Estimates, from a fitted model

# ML-estimated bandgap [eV]; ML-estimated Debye characteristic temperature [kelvins]
BaV2Ni3CO11, 2.3 445
Ge3Te3Pd9PbO25, 1.6 370
Eu2N5ClO9, 2.7 249
Yb2GdY3S9, 1.8 291
YBrO, 5.8 261
ZrCuS2, 1.4 303
CaIF, 6.2 207
Mg2CdAs2, 1.1 279
Cu2ZnSn0.29Ge0.71Se4, 1.2 260
Nd0.995Ce0.005VO4, 3.6 395
K3B9Ag3AsO19, 3.2 336
P2/c LaH12Re3O6, 3.8 286
P21/c Sr3CrO6, 1.4 346
Ba2InScTe5, 1.2 178
Sr2.8CaNi0.2Te4, 2.6 205
RbAg2TeSe6, 1.6 152